Estimates, from a fitted model

Rb4U2SiO10 (RT): ML-estimated energy of formation = -2.92 eV/at.